{"compound": "C9H12N2O7S", "space_group": "P-1", "method": "ML-r2SCAN+rVV10", "formation enthalpy [eV atom⁻¹]": -0.5}
{"compound": "ordered Hg0.25Cd0.75Te", "space_group": "I-42m", "system": "lithium on the mercury site (LiHg)", "method": "ML-DD-RSH-CAM", "remark": "further charges may be stable", "(0/-1) level relative to the valence band maximum [eV]": 0.0}